Machine-learning estimates, not calculations

crystal; theory; remark; result
interface between CuAu(101) and LaInO3(010); surrogate r2SCAN+rVV10; this method failed a lab check: a work of adhesion's change between two substrates; separation work 1.67 J m-2
cubic PdSb2(110) grown on hexagonal HfB2(10-11); surrogate r2SCAN+rVV10; -; ideal work of separation (W_sep) 2.46 J m-2